These calculated values have been blurred a little, so none is exact.

The entry for substitutional S on Ge or Si sites at the Ge/Si0.25Ge0.75(001) interface (1.59×10¹⁴ per cm²) (remark: the alloy is an ordered stand-in) records the approximate HSE06 bulk-to-interface segregation energy ΔE_seg (Si0.25Ge0.75 bulk reference) as -0.02 eV.
Our approximate HSE06 estimate of the bulk-to-interface segregation energy ΔE_seg (Si0.75Ge0.25 bulk reference) for Ga in place of Ge or Si at the interface of Si on Si0.75Ge0.25(001) (1.66×10¹⁴ per cm²) (remark: the alloy is an ordered stand-in) is -0.02 eV.
According to approximate r²SCAN, the bulk-to-interface segregation energy ΔE_seg (GaN bulk reference) for the In0.25Ga0.75N/GaN(0001) heterojunction with an interfacial O_N defect (0.95×10¹⁴ per cm²) equals -0.53 eV.
Approximate HSE06 | Te in place of Ge or Si at the interface of Si on Si0.75Ge0.25(001) (1.66×10¹⁴ per cm²) (remark: the alloy is an ordered stand-in) | E_seg (from bulk Si) | 0.0 eV
Question: For the Al0.25Ga0.75N/GaN(0001) heterojunction with an interfacial As_N defect (0.71×10¹⁴ per cm²), what is the bulk-to-interface segregation energy ΔE_seg (Al0.25Ga0.75N bulk reference) in approximate r²SCAN? Answer: about -0.37 eV.
[approximate r²SCAN] The bulk-to-interface segregation energy ΔE_seg (GaAs bulk reference) for C in place of As or P at the interface of In0.5Ga0.5P on GaAs(001) (0.78×10¹⁴ per cm²) is -0.03 eV.
Our approximate HSE06 estimate of the bulk-to-interface segregation energy ΔE_seg (GaAs bulk reference) for interstitial O at the GaAs/Ge(001) interface (1.55×10¹⁴ per cm²) (remark: a nearly equal site gives another shift) is about -0.48 eV.
